Surrogate-model predictions

cubic NdSe(100)/inverse perovskite Ti₃AlN(110) interface
functional: ML-r2SCAN+rVV10
separation work: 2.3 J m⁻²

tetragonal Sn(101)/α-Ti₂Se(010) interface
functional: ML-r2SCAN+rVV10
separation work: 2.2 J m⁻²

tetragonal BaNb₇O₉(001)/cubic FeSi(110) interface
functional: ML-r2SCAN+rVV10
remark: this method failed a lab check: work of separation
separation work: 1.6 J m⁻²

cubic Cu₃Au(100)/cubic ScSe(100) interface
functional: ML-r2SCAN+rVV10
separation work: 1.6 J m⁻²

Ag(001) on TaN(001) (rock salt structure)
functional: ML-r2SCAN+rVV10
remark: this method has passed no lab check, and failed one on pairs that react
ideal work of separation (W_sep): 1.7 J m⁻²

cubic CoSi₂(111)/tetragonal CuAlSe₂(101) interface
functional: ML-r2SCAN+rVV10
remark: this method failed a lab check: work of separation
separation work: 1.3 J m⁻²

hexagonal Nb₂GaC(0001)/tetragonal Pt₃Ge(101) interface
functional: ML-r2SCAN+rVV10
separation work: 5.1 J m⁻²

trigonal Sc₂C(011̄1)/cubic SrTiO₃(110) interface
functional: ML-r2SCAN+rVV10
remark: this method failed a lab check: work of separation
separation work: 2.1 J m⁻²

fcc Cu(111)/L12 NbRh₃(111) interface
functional: ML-r2SCAN+rVV10
separation work: 4 J m⁻²

cubic K₂SnCl₆(110)/orthorhombic inverse perovskite Sr₃SiO(100) interface
functional: ML-r2SCAN+rVV10
separation work: 1.4 J m⁻²

polar orthorhombic ZrO₂(110)/sillenite-type Bi₁₂GeO₂₀(110) interface
functional: ML-r2SCAN+rVV10
separation work: 1.6 J m⁻²

cubic LaRh₂(111)/cubic CdTe(100) interface
functional: ML-r2SCAN+rVV10
remark: this method failed a lab check: work of separation
separation work: 2 J m⁻²

face-centered cubic Pt(111)/SiO₂(001) (P4₁2₁2) interface
functional: ML-r2SCAN+rVV10
remark: this method failed a lab check: work of separation
separation work: 1.6 J m⁻²

I4/mmm NbGa3(101) on Cmcm ScSi(010)
functional: ML-r2SCAN+rVV10
separation work: 2.2 J m⁻²

hexagonal ZnO(101̄0)/cubic Rb₂S(111) interface
functional: ML-r2SCAN+rVV10
separation work: 0.6 J m⁻²

cubic TiC(100)/tetragonal PrOBr(001) interface
functional: ML-r2SCAN+rVV10
remark: this method failed a lab check: work of separation
separation work: 0.3 J m⁻²

cubic Laves phase LuIr₂(111)/orthorhombic OsP₂(001) interface
functional: ML-r2SCAN+rVV10
remark: this method failed a lab check: work of separation
separation work: 3.6 J m⁻²

chalcopyrite CuAlTe₂(001)/rhombohedral Ga₂O₃(0001) interface
functional: ML-r2SCAN+rVV10
separation work: 0.4 J m⁻²

hexagonal Pt₂Si₃(101̄0)/cubic KMgF₃(100) interface
functional: ML-r2SCAN+rVV10
remark: this method failed a lab check: work of separation
separation work: 0.6 J m⁻²

Fm-3m Co(111) on Pnma Bi2S3(100)
functional: ML-r2SCAN+rVV10
remark: this method failed a lab check: work of separation
separation work: 1.7 J m⁻²

K(110)/Hf-terminated SrHfO₃(101) stack
functional: ML-r2SCAN+rVV10
remark: this method failed a lab check: a work of adhesion's change between two substrates
ideal work of separation (W_sep): 0.7 J m⁻²

hexagonal Hf(101̄0)/rhombohedral As(0001) interface
functional: ML-r2SCAN+rVV10
separation work: 2.9 J m⁻²

tetragonal Ti₅Te₄(110)/orthorhombic GaO₂H(100) interface
functional: ML-r2SCAN+rVV10
remark: this method failed a lab check: work of separation
separation work: 0.4 J m⁻²

cubic NaBr(100)/tetragonal Rb₂CaH₄(001) interface
functional: ML-r2SCAN+rVV10
separation work: 0.2 J m⁻²

Pmmn TaNi3(010) on R-3m RbTbSe2(0001)
functional: ML-r2SCAN+rVV10
remark: this method failed a lab check: work of separation
separation work: 0.6 J m⁻²

tetragonal Ta₂B(001)/cubic Ge(110) interface
functional: ML-r2SCAN+rVV10
remark: this method failed a lab check: work of separation
separation work: 3.4 J m⁻²

tetragonal RbN₃(100)/tetragonal BaSe₃(100) interface
functional: ML-r2SCAN+rVV10
separation work: 0.3 J m⁻²

P41212 TeO2(101) on Pnnm PtO2(010)
functional: ML-r2SCAN+rVV10
separation work: 0.5 J m⁻²

Immm Ti3B4(001) on P63/m Si3N4(11-20)
functional: ML-r2SCAN+rVV10
remark: this method failed a lab check: work of separation
separation work: 3.1 J m⁻²

Pd(001)/RuB₂(110) stack
functional: ML-r2SCAN+rVV10
remark: this method has passed no lab check, and failed one on pairs that react
ideal work of separation (W_sep): 4.3 J m⁻²

Pnma GdGaO3(001) on Fm-3m BaF2(111)
functional: ML-r2SCAN+rVV10
separation work: 1.2 J m⁻²

I41md NbP(001) on P-4m2 Si3Ge(210) [diamond structure (310)]
functional: ML-r2SCAN+rVV10
remark: this method failed a lab check: work of separation
separation work: 3.4 J m⁻²